Neural-network predictions for materials that may not exist

At the ML-r²SCAN+rVV10 with HSE06 band edges level, TiN(001) deposited on X1 oxyorthosilicate-type La2SiO5(−101) shows an electron Schottky barrier of 1.77 eV. At the ML-r²SCAN+rVV10 with HSE06 band edges level, Ni(111) on LaPO4(001) (monazite structure) shows an electron Schottky barrier of 3.30 eV. According to ML-r²SCAN+rVV10 with HSE06 band edges, Pd(111) deposited on rock salt-type MgO(001) has an electron Schottky barrier of 4.13 eV. According to ML-r²SCAN+rVV10 with HSE06 band edges, CuAu(101) on KTaO3(110) (cubic perovskite structure) has an electron Schottky barrier of -0.17 eV. At the ML-r²SCAN+rVV10 with HSE06 band edges level, Cd(0001) deposited on β-NaFeO2-type MgSiN2(010) shows an electron Schottky barrier of 2.78 eV. At the ML-r²SCAN+rVV10 with HSE06 band edges level, Ag(111) deposited on Si-terminated X1 oxyorthosilicate-type La2SiO5(010) shows an electron Schottky barrier of 2.43 eV. According to ML-r²SCAN+rVV10 with HSE06 band edges, Al(111) on LiF(110) (rock salt structure) has an electron Schottky barrier of 4.75 eV. According to ML-r²SCAN+rVV10 with HSE06 band edges, Ni(111) on YTaO4(010) (M′-fergusonite structure) has an electron Schottky barrier of 1.24 eV. According to ML-r²SCAN+rVV10 with HSE06 band edges, Pt(001) on YAlO3(010) (orthorhombic perovskite structure) has an electron Schottky barrier of 4.59 eV. At the ML-r²SCAN+rVV10 with HSE06 band edges level, Ba(110) deposited on SrO-terminated cubic perovskite-type SrTiO3(001) shows an electron Schottky barrier of 0.04 eV. According to ML-r²SCAN+rVV10 with HSE06 band edges, Ag(001) deposited on Li-terminated γ-LiAlO2-type LiAlO2(101) has an electron Schottky barrier of 2.90 eV. According to ML-r²SCAN+rVV10 with HSE06 band edges, Ce(001) deposited on rutile-type SnO2(110) has an electron Schottky barrier of -0.60 eV.